Estimated by a model fitted to DFT

diamond-cubic Ge (Fd3̄m, cubic), carbon–chromium defect pair (C_Ge–Crᵢ) by ML-HSE06 hybrid DFT => E_bind (energy released on pairing) for Fermi level at the valence band maximum 0.06 eV
InP (F-43m), Ni migration by the interstitial mechanism, zinc-blende, charge +1 by ML-estimated r2SCAN meta-GGA => migration barrier 0.53 eV
TiO2 (P42/mnm), Y migration by the vacancy mechanism, rutile, on Ti's site, paired with a vacancy of Ti, charge -5 by ML-predicted r2SCAN meta-GGA => migration barrier 2.02 eV
monoclinic ZrO₂, germanium–potassium defect pair (Ge_Zr–Kᵢ) by estimated HSE06 hybrid DFT => E_bind (energy released on pairing) for (Ge_Zr–Kᵢ)⁻¹ formed from Ge_Zr⁻² + Kᵢ⁺¹ 0.87 eV